Estimates from a network trained on simulations (not calculations):

With ML-r²SCAN, we obtain for Ba3Ag2Sn2 (space group C2/m, #12) a 66 component of the elastic stiffness tensor in Voigt notation of 15.0 GPa.
With ML-r²SCAN shifted to the HSE06 gap, we obtain for TaNbCu6Se4O4 (space group P21) a direct absorption edge (α = 10 μm⁻¹) of 2.96 eV.
With ML-HSE06, we obtain for Na2MoTe4O12 (space group C2/c, #15) an estimated Eg (direct) of 3.82 eV.
Calculations on LaNbSeI6 (space group P2_12_12_1, #19) with ML-r²SCAN+rVV10 shifted to the HSE06 gap yield a refractive index n in the crystallographic c direction at λ = 589 nm of 2.95.
With ML-r²SCAN, we obtain for gold monofluoride (AuF) (space group Cmcm, #63) an average volume per atom of 15.9 Å³ per atom.
With ML-r²SCAN shifted to the HSE06 gap + spin-orbit coupling, we obtain for Tl3Bi2ScS6 (space group C2/m, #12) a direct absorption edge (α = 1 μm⁻¹) of 1.49 eV.
With ML-HSE06, we obtain for SiS4 (space group P-4c2, #116) a birefringence δ of 0.341.
Calculations on Cs2Nb8O21 (space group C2/m, #12) with ML-r²SCAN shifted to the HSE06 gap yield a direct absorption edge (α = 1 μm⁻¹) of 4.41 eV.
With ML-HSE06, on the structure from r²SCAN+U, of the electrons alone, at long wavelengths, we obtain for YMoO3 (space group Pnma, #62) a RI of 2.29.
With ML-r²SCAN, we obtain for SnTaBO6 (space group P2/m, #10) a cohesive energy of the solid of 6.33 eV atom⁻¹.
Calculations on Pd4CuAg3 (space group I4/mmm, #139) with ML-r²SCAN yield an interband part of Im ε(ω) at a photon energy of 3 eV of 9.8.
Calculations on Tl2Ba3Cu2As2S10 (space group C2/m, #12) with ML-r²SCAN and r²SCAN+rVV10 yield a reflectivity below the band gap of 0.187.
Calculations on NdIn4Co4B6 (space group Pmm2, #25) with ML-r²SCAN yield an interband part of Im ε(ω) at a photon energy of 3 eV of 14.7.
With ML-r²SCAN, we obtain for Ti2ZrN (space group Cmmm, #65) a vibrational free energy F_vib at T = 200 K of 44.9 meV atom⁻¹.
With ML-r²SCAN, we obtain for Ba2IrPtAl4 (space group Amm2, #38) a 11 component of the elastic stiffness tensor in Voigt notation of 125 GPa.
Calculations on Y8Sc3MnZn4Pd (space group P4/mmm, #123) with ML-r²SCAN yield an intensity reflection coefficient at 650 nm of 50.3 %.